compound & functional & remark & result \\
\hline
BaSrTi2O6(110) [perovskite (100)]/CdTe(100) interface & ML-r2SCAN+rVV10 with HSE06 band edges & - & conduction band offset ΔE_c (positive if lower in CdTe) -0.3 eV \\
Si(111)/KErTe2(10-14) interface & ML-r2SCAN+rVV10 with HSE06 band edges & 4f levels left out & conduction band offset ΔE_c (positive if lower in KErTe2) -0.1 eV \\
P-3m1 MgCl2(0001) on R-3c LaAlO3(01-12), fit 3 & ML-r2SCAN+rVV10 with HSE06 band edges & - & conduction band offset ΔE_c (positive if lower in LaAlO3) -1.8 eV \\
InP(110)/MgTe2(110) interface, fit 2 & ML-r2SCAN+rVV10 with HSE06 band edges & - & conduction band offset ΔE_c (positive if lower in MgTe2) -0.4 eV \\
B6O(10-11)/MgPdF6(01-12) interface & ML-r2SCAN+rVV10 with HSE06 band edges & - & conduction band offset ΔE_c (positive if lower in MgPdF6) 1.0 eV \\
GaSb(110)/MgAl2C2(10-11) interface & ML-r2SCAN+rVV10 with HSE06 band edges & - & conduction band offset ΔE_c (positive if lower in MgAl2C2) -1.5 eV \\
SrZn2P2(0001)/YTaO4(010) interface & ML-r2SCAN+rVV10 with HSE06 band edges & - & conduction band offset ΔE_c (positive if lower in YTaO4) 0.2 eV \\
Fm-3m LiCl(100) on P-3m1 CaMg2Sb2(0001) & ML-r2SCAN+rVV10 with HSE06 band edges & - & conduction band offset ΔE_c (positive if lower in CaMg2Sb2) 2.0 eV \\